Estimates, from a fitted model

Columns: ML-estimated atomic volume [Å³]; ML-estimated Young's modulus E [GPa]; ML-estimated rigidity [GPa]
Na2Sr2Mn2PO4F9: 13.19 68 27
Sr3Bi13Rh4: 27.5 56 20
PCl2: 27.5 15.8 6.2
ZnHgSiSe4: 24.5 55 21
CaNd2Se4: 26.0 73 29
LiNaZn: 21.7 19.8 8
H2PbS2O6 (Pbca): 12.84 35.4 14
H2Na3LuO4: 12.15 62 25
Sm2TeMnO6: 13.89 120 48
FeReH4C4N2O4: 12.98 34.2 13
Gd3Ge2O8Br: 14.66 120 47
LaH4O2F3: 10.12 53 20
Na5Zn3SiAs5: 21.9 54 22
Ba9Te2Mo3O14: 20.1 77 29
NdNiSb3: 23.5 100 39
V0.98La0.02: 14.34 99 41
CuPr2Cr2O7 (I4/mmm): 11.59 200 80
C2H6NO8S2Te: 11.04 26.8 11
BPd4: 13.05 141 50
CsGe2N3: 15.60 160 65
SmGaRh: 19.53 83 30
Na2MnB4H20N4: 9.00 28.7 12
P2Pb2SO9: 13.60 60 25
BaCaSn: 37.8 42.3 18